Provenance: each value below was estimated by a machine-learned model emulating the named method, and none was calculated or measured. Some random noise has been added.

Next is a nearest-neighbor B(i)–Mn(i) pair in zircon-type hafnium silicate, where estimated hybrid DFT (HSE06) puts the pairing energy (positive means attraction) for neutral defects at 1.8 eV.
With exchange and correlation described by estimated hybrid DFT (HSE06), the binding energy of the complex (neutral defects, positive = bound) for H on O's site next to Te on O's site in cubic Y2O3 (Ia-3) is 1.1 eV.
The E$_{bind}$ for neutral pair from neutral constituents (positive means attraction) that estimated hybrid DFT (HSE06) assigns to interstitial Fe next to interstitial Ta in wurtzite GaN (P63mc) is 2.5 eV.
Estimated DFT (r2SCAN) puts the interface segregation energy (referenced to the dopant inside the semiconductor, negative if the best interface site attracts it) for B substituting for Ge at the interface of Ge(111) with an overlayer of Nb<sub>3</sub>Ge (remark: an idealized interface) at -1.3 eV.
In the case of the Ag(111)-on-RuO<sub>2</sub>(101) interface carrying an amount of B equivalent to 0.92 ML (remark: this method has passed no lab check, and failed one on pairs that react), the work of separation (relaxed separated slabs minus the joined interface, per unit area, with the impurity on its preferred side) from estimated r2SCAN+rVV10 is 1.5 J m⁻².
For the Mn_i defect sitting between the Ca film and the Si(001) surface (remark: an idealized interface), the best-site segregation energy (interface minus semiconductor interior) expected from estimated DFT (r2SCAN) is -1.9 eV.
[estimated hybrid DFT (HSE06)] The Eb (isolated defects minus complex) for neutral defects for interstitial B next to interstitial Na in β-Ga2O3 (C2/m) is -0.1 eV.
Question: For La on Si's site next to interstitial Nb in diamond cubic Si (Fd-3m), what is the E_b (neutral pair from neutral constituents, positive = bound) in estimated hybrid DFT (HSE06)? Answer: 2.7 eV.
For the Ru(0001)/Zr-terminated ZrB<sub>2</sub>(0001) interface with Al at 6.4 atoms per nm² (remark: this method has passed no lab check, and failed one on pairs that react), the estimated r2SCAN+rVV10 relaxed interfacial work of separation is 3.47 J m⁻².
If estimated hybrid DFT (HSE06) is used for a nitrogen–hydrogen defect pair (N_i–H_i) in calcium difluoride (Fm-3m), the resulting association energy for neutral defects (isolated defects minus complex) is 6.2 eV.
Q: What is the estimated hybrid DFT (HSE06) pair binding energy (> 0 is attractive) for neutral pair from neutral constituents for a gold interstitial defect paired with a substitutional arsenic impurity at the silicon site (Auᵢ–As_Si) in quartz (SiO₂) (P3₂21, No. 154)? A: 4.1 eV.
